formula  space group  functional  characteristic Debye temperature Θ [K]
La2Ga4Sn3Pt  P-4m2  ML-r²SCAN  176